Output of a DFT surrogate for materials that may not exist (not first-principles results)

Hf38.2O32.8N29.1 glass | ML-r2SCAN with HSE06's shift (remark: a learned potential made the glass; this method failed a lab check) | estimated Tauc gap: 3.25 eV
Ba4SrTi2Se2S6O [P-1] | ML-r2SCAN+rVV10 | estimated band gap: 2.25 eV
Ca2NiPd4As3 [P3m1] | ML-r²SCAN | shear modulus: 26.5 GPa
Ba2ZrO4(001) on a ZrSiS(001) substrate | ML-r2SCAN+rVV10 (remark: this method failed a lab check) | work of separation: 0.40 J/m²
Ga6C3SeS2 [P-3m1] | ML-DD-r2SCANH | estimated band gap: 1.93 eV
SrBS2 [C2/m] | ML-r²SCAN | mean electron mass: 0.67 electron masses
FrCs2NiWBr9 [Fm-3m] | ML-r2SCAN+U+rVV10 | hole mass: 3.09 m_e
TbSi3Al7 [R-3c] | ML-r²SCAN | bulk modulus: 87 GPa
a-SiO2/a-HfO2 interface with Pm–Na oxide interlayer (cation ratio 75:25) | ML-r²SCAN (remark: a learned potential made the glass; this method failed a lab check; the HfO2 is largely crystalline) | threshold shift: -0.908 V
Li5Mg12Te30 [P2/m] | ML-r²SCAN | shear modulus: 16.3 GPa
Bi in the Cu matrix (T = 700 K) | ML-r²SCAN | free energy of segregation to grain boundaries: -1.02 eV
BeS(110) on top of MgSe2(100) | ML-r2SCAN+rVV10 with HSE06 band edges | valence offset (film less substrate): -1.04 eV
Mg2Cu on 4H-SiC(0001) | ML-r2SCAN with HSE06 band edges (remark: this method failed a lab check) | electron barrier: 1.31 eV
NiInTeO6 [P42nm] | ML-r2SCAN+U | bulk modulus: 170 GPa
a-SiO2/a-HfO2 interface with B–Mg oxide interlayer (cation ratio 75:25) | ML-r²SCAN (remark: a learned potential made the glass; this method failed a lab check; the HfO2 is largely crystalline) | threshold shift: -0.269 V
Hf2In4Hg2Se4S9 [Cc], point defect Li_Hg | ML-DD-RSH-CAM (remark: further charges may be stable) | transition level above valence band (+1/0): 0.26 eV
CdSiAsP [Cc], (11-1) surface | ML-r²SCAN | surface energy: 0.73 J/m²
NiMn2P3(AsO4)6 [R3] | ML-r2SCAN+U | energy of formation: -1.74 eV per atom
ZrGaGe [Cmcm] | ML-HSE | energy of formation: -0.61 eV per atom
MgCO3 [R-3c], point defect Cl_O | ML-HSE (remark: further charges may be stable) | transition level above valence band (+1/0): 4.79 eV
PrPd2Ge [Pnma] | ML-r²SCAN (remark: 4f levels left out) | estimated band gap: 0.00 eV
CuNbO4 [C2/m], at 300 K | ML-r2SCAN+rVV10 | isotopically pure lattice thermal conductivity: 10.5 W/(m K)
PdTi2Se4S2 [C2/m] | ML-r2SCAN+rVV10 | bulk modulus: 40.7 GPa
Sn(100) on TiB(210) (FeB structure) | ML-r2SCAN+rVV10 (remark: this method failed a lab check) | work of separation: 2.21 J/m²
La30Nb6.4Al1.1O62.5 glass | ML-r2SCAN+rVV10 (remark: a learned potential made the glass) | density: 5.98 g/cm³
Ba(110)–rutile-structured TiO2(100) interface | ML-r2SCAN+rVV10 with HSE06 band edges | electron barrier: 0.23 eV
Rb7H5Se [Cmcm], (010) surface, from the bulk band edges | ML-HSE | ionization potential: 3.59 eV
In0.3125Ga0.6875Sb–AlAs0.125Sb0.875 heterointerface on a (001) GaSb substrate | ML-HSE06+SOC (remark: this method failed a lab check) | hole barrier from the first layer into the second: 0.62 eV
La2NiTaN [P4/mmm], Ta–Ni exchange defect, charge: 0 | ML-r²SCAN | energy to exchange two nearby atoms: 2.63 eV
ordered Mg0.75Hg0.25Se [Pmn21], point defect Li_Mg | ML-r2SCAN+rVV10 with HSE06 band edges (remark: further charges may be stable) | transition level above valence band (0/-1): 0.66 eV
TaN(11-20) (P-6m2) on a ZrGeTe4(010) substrate | ML-r2SCAN+rVV10 (remark: this method failed a lab check) | work of separation: 1.47 J/m²
film of WIr on ZnO(10-10) | ML-r2SCAN with HSE06 band edges (remark: this method failed a lab check) | electron barrier: -0.01 eV